Calculated results with some random noise added

[approximate HSE06] monoclinic hafnium oxide (No. 14), (W_Hf–H_i) defect complex: (0/1+) CTL above the VBM = 3.01 eV
[approximate HSE06] wurtzite AlN (P63mc), vacancy of N next to interstitial H (remark: the atom fills the vacancy): (0/2+) CTL above the VBM = 3.06 eV